These calculated values have been blurred a little, so none is exact.

The approximate r²SCAN+rVV10 with HSE06 band edges hole barrier from WS₂ into ZrSSe for a bilayer with ZrSSe on top of WS₂ (remark: this method failed a lab check: barrier for holes) is 0.26 eV.
The approximate r²SCAN+rVV10 with HSE06 band edges functional places the hole barrier from MoSeS into phosphorene for a bilayer with phosphorene on top of MoSeS (remark: this method failed a lab check: barrier for holes) at -1.07 eV.
The entry for a bilayer with BiClTe on top of HfS₃ (remark: this method failed a lab check: barrier for holes) records the approximate r²SCAN+rVV10 with HSE06 band edges hole barrier from HfS₃ into BiClTe as about -0.5 eV.
Property: hole barrier from PbI₂ into WSSe; system: a bilayer with WSSe on top of PbI₂ (remark: this method failed a lab check: barrier for holes); approximate r²SCAN+rVV10 with HSE06 band edges value: about -1.56 eV.
For SnS2 on MoSeS (remark: this method failed a lab check: barrier for holes), the hole barrier from MoSeS into SnS₂ at the approximate r²SCAN+rVV10 with HSE06 band edges level of theory is 0.9 eV.
For a bilayer with WSeS on top of ZrSSe (remark: this method failed a lab check: barrier for holes), we find the approximate r²SCAN+rVV10 with HSE06 band edges hole barrier from ZrSSe into WSeS to be -0.6 eV.
If you need the hole barrier from PbFI into YOI for a bilayer with YOI on top of PbFI (remark: this method failed a lab check: barrier for holes), approximate r²SCAN+rVV10 with HSE06 band edges gives about -0.50 eV.
The hole barrier from WTeSe into WSeTe that approximate r²SCAN+rVV10 with HSE06 band edges assigns to WSeTe on WTeSe (remark: this method failed a lab check: barrier for holes) is about -0.8 eV.
Q: What is the approximate r²SCAN+rVV10 with HSE06 band edges hole barrier from SnS into GeBi₂Te₄ for a bilayer with GeBi₂Te₄ on top of SnS (remark: this method failed a lab check: barrier for holes)? A: about 0.26 eV.
The value we adopt for the approximate r²SCAN+rVV10 with HSE06 band edges hole barrier from MoO₃ into LaOBr of a bilayer with LaOBr on top of MoO₃ (remark: this method failed a lab check: barrier for holes) is about -1.73 eV.
At the approximate r²SCAN+rVV10 with HSE06 band edges level, the hole barrier from WTeS into HfSe₂ for a bilayer with HfSe₂ on top of WTeS (remark: this method failed a lab check: barrier for holes) is -0.4 eV.
The approximate r²SCAN+rVV10 with HSE06 band edges data give the hole barrier from SnSb₂Te₄ into ZnPS₃ for a bilayer with ZnPS₃ on top of SnSb₂Te₄ (remark: this method failed a lab check: barrier for holes) as about 2.19 eV.
